* Fm-3m Ni(111) on P4/nmm SnO(001): ML-r2SCAN+rVV10 with HSE06 band edges (remark: this method failed a lab check) Schottky barrier to the conduction band -0.14 eV
* RbH(100) (Fm-3m) grown on LaCuO2(01-12) (R-3m): ML-r2SCAN+rVV10 (remark: this method failed a lab check) work of interfacial separation 0.50 J/m^2
* Co(0001) on top of YVO4(110) (zircon structure): ML-r2SCAN+rVV10 (remark: this method failed a lab check) work of separation (WoS) 1.04 J/m^2
* amorphous Y78Mg22 oxide: ML-DFT-r2SCAN (remark: a learned potential made the glass) predicted band gap including tail states 3.83 eV